- ZnCaTi2O6 (No. 63): ML-r2SCAN+rVV10 net spin moment 0.00 μB/atom